{"compound": "Ru(0001) on a TiO₂(101) [P4₂/mnm] substrate, lattice match 2", "method": "ML-r2SCAN+rVV10 with HSE06 band edges", "remark": "this method failed a lab check", "electron Schottky barrier [eV]": 0.8}
{"compound": "ZnTl₂HfO₆", "space_group": "R3", "method": "ML-r2SCAN", "hole mass [m_0]": 2.5}
{"compound": "Sr3Al2P4", "space_group": "C2/c", "system": "Dy on Sr's site", "method": "ML-r2SCAN with HSE06 band edges", "remark": "further charges may be stable; 4f levels left out", "(+/0) level relative to the valence band maximum [eV]": 1.8}
{"compound": "Ge(100) covered by bcc W(110)", "method": "ML-r2SCAN+rVV10", "remark": "this method failed a lab check", "work of separation [J m-2]": 3.2}
{"compound": "cubic C(111) covered by CrB(010)", "method": "ML-r2SCAN+rVV10", "remark": "this method failed a lab check", "work of separation [J m-2]": 6.2}
{"compound": "Y₂O₃ deposited on Ge", "method": "ML-r2SCAN with hybrid band edges", "remark": "a learned potential made the glass; this method failed a lab check", "conduction band discontinuity (barrier for electrons) [eV]": 2.4}
{"compound": "(0 0 1)-oriented Al₃Pd₅ surface", "space_group": "P4/mmm", "method": "ML-r2SCAN", "electron work function [eV]": 4.5}
{"compound": "(0 0 1)-oriented Na₂FeF₅ surface", "space_group": "C2/c", "system": "from the bulk band edges", "method": "ML-HSE06", "IP [eV]": 8.5}
{"compound": "Ti₇O₁₁N₂", "space_group": "P1", "method": "ML-r2SCAN", "static dielectric constant ε0": 42}
{"compound": "amorphous Al35Si33B32 oxynitride with 45% N", "method": "ML-r2SCAN with HSE06's shift", "remark": "a learned potential made the glass; this method failed a lab check", "predicted Tauc gap energy ET [eV]": 5.1}
{"compound": "Ca₂GaTiS₅", "space_group": "Cmc2₁", "method": "ML-r2SCAN", "me* [m_0]": 3}
{"compound": "Li(110) on BeO(10−10) (wurtzite structure)", "method": "ML-r2SCAN+rVV10", "remark": "this method failed a lab check", "work of separation [J m-2]": 0.6}
{"compound": "(0001)-oriented Co₂NiPt₃ surface", "space_group": "P-3m1", "method": "ML-r2SCAN", "surface energy σ [J m-2]": 1.3}
{"compound": "(11-26)-oriented NASICON-type Na₄Zr₂Ge₃O₁₂ surface", "system": "from the bulk band edges", "method": "ML-r2SCAN", "IP [eV]": 6.4}
{"compound": "ordered In₀.₅Al₀.₅F₂", "space_group": "P-1", "method": "ML-r2SCAN", "remark": "without LO-TO splitting", "ω_max(Γ) [cm⁻¹]": 643}
{"compound": "ordered MoSe₁.₅S₀.₅", "space_group": "P3m1", "system": "Nb substitutional on Mo (Nb_Mo), under the most favorable growth conditions for the defect", "method": "ML-r2SCAN+rVV10 with HSE06 band edges", "remark": "further charges may be stable", "E_form (EF at midgap) [eV]": -0.3}
{"compound": "amorphous SiO₂/HfO₂ stack with an oxide layer whose cations are 75% ytterbium and 25% yttrium", "method": "ML-r2SCAN", "remark": "a learned potential made the glass; this method failed a lab check; the HfO2 is largely crystalline", "ΔVt [V]": -0.30}
{"compound": "1L BiOCl on a Cu(111) electrode", "method": "ML-r2SCAN+rVV10 with HSE06 band edges", "remark": "this method failed a lab check", "electron Schottky barrier [eV]": -0.2}
{"compound": "(0 1 0)-oriented Tl₂Sr₂O₅ surface", "space_group": "Cmc2₁", "system": "from the bulk band edges", "method": "ML-r2SCAN", "IP [eV]": 5.8}
{"compound": "Cu₂(OH)₃Cl", "space_group": "P2₁/m", "method": "ML-r2SCAN+rVV10", "incompressibility [GPa]": 53}
{"compound": "Cu₂CdPoSe₂S₂", "space_group": "C2", "system": "Cuᵢ diffusion, ion charge: 1, path: the easiest", "method": "ML-r2SCAN on a learned potential's paths", "migration energy [eV]": 0.2}
{"compound": "Ga₀.₈₇₅Al₀.₁₂₅As/AlP₀.₃₁₂₅As₀.₆₈₇₅ on GaAs(001)", "method": "ML-HSE06 with spin–orbit coupling", "remark": "this method failed a lab check", "conduction-band offset (second layer minus the first layer) [eV]": -0.1}
{"compound": "1L GeSe on a Td-MoTe₂ electrode", "method": "ML-r2SCAN+rVV10", "unrelaxed separation energy per unit area [J m-2]": 0.3}
{"compound": "CoNi gate electrode on ZrO₂", "method": "ML-r2SCAN", "remark": "a learned potential made the glass", "unrelaxed interfacial separation energy per unit area [J m-2]": 1.9}
{"compound": "(1 0 0)-oriented HgB₂Te₄ surface", "space_group": "I-4", "system": "from the bulk band edges", "method": "ML-r2SCAN+rVV10", "IP [eV]": 5.1}
{"compound": "Co₈₁W₁₁Fe₈ amorphous alloy (at.%)", "method": "ML-r2SCAN", "remark": "a learned potential made the glass", "density (d) [g cm⁻³]": 10.4}
{"compound": "R-3m NaRhO2(10-14) on Fm-3m KBr(100)", "method": "ML-r2SCAN+rVV10", "remark": "this method failed a lab check", "work of separation [J m-2]": 0.5}
{"compound": "Sc₂YZn₅", "space_group": "Pbam", "method": "ML-r2SCAN", "G-modulus [GPa]": 41}
{"compound": "Cd3TeSeS", "space_group": "C2", "method": "ML-r2SCAN+rVV10", "predicted band gap [eV]": 1.1}
{"compound": "Tl₄Sn₃Sb", "space_group": "P-43m", "method": "ML-r2SCAN+rVV10", "ΔEf [eV/atom]": 0.1}
{"compound": "ordered Al₀.₅In₁.₅Sb", "space_group": "P6mm", "method": "ML-r2SCAN", "incompressibility [GPa]": 40}
{"compound": "In(101) on NaCl(110) (rock salt structure)", "method": "ML-r2SCAN+rVV10 with HSE06 band edges", "electron Schottky barrier [eV]": 2.5}